Machine-learning estimates, not calculations

Compound & Functional & Remark & Ideal work of separation (W_sep) [J/m2] \\
\hline
ZrAl3(101) on MgPd(111) & surrogate r2SCAN+rVV10 & - & 3.4 \\
Nb2B3(010) on BaPdS2(010) & surrogate r2SCAN+rVV10 & this method failed a lab check: work of separation & 2.27 \\
R-3m MgB9N(0001) on P21 Te2O5(10-1) & surrogate r2SCAN+rVV10 & - & 4.43 \\
Ba3SnO(110) on AgScO2(0001) & surrogate r2SCAN+rVV10 & this method failed a lab check: work of separation & 2.4 \\
Co2B(101) on SiS2(010) & surrogate r2SCAN+rVV10 & this method failed a lab check: work of separation & 0.97 \\
YB12(100) on NbAs(001) & surrogate r2SCAN+rVV10 & - & 4.24 \\
Im-3m Cs(110) on P-1 Mg2V2O7(001) & surrogate r2SCAN+rVV10 & this method failed a lab check: work of separation & 0.88 \\
Sb(0001) on Ta(100) & surrogate r2SCAN+rVV10 & - & 2.63 \\
TiSi2(010) [Fddd] on BaMoO3(111) & surrogate r2SCAN+rVV10 & - & 2.83 \\
ZrB12(100) on CdCN2(01-12) & surrogate r2SCAN+rVV10 & this method failed a lab check: work of separation & 1.41 \\
Co2AlSi2(0001) on Ti6O(0001) & surrogate r2SCAN+rVV10 & - & 4.43 \\
Ta2C(0001) on Cu2GeTe3(121) & surrogate r2SCAN+rVV10 & - & 2.94 \\
Pm-3n Mo3Si(100) on P42/mnm TaO2(100) & surrogate r2SCAN+rVV10 & - & 2.6 \\
NbRu(111) on TaC(100) & surrogate r2SCAN+rVV10 & - & 3.41 \\
Ti2InN(10-10) on TaN(10-10) [P-6m2] & surrogate r2SCAN+rVV10 & - & 2.11 \\
Ti2AlN(0001) on Ni3C(11-23) & surrogate r2SCAN+rVV10 & - & 6.11 \\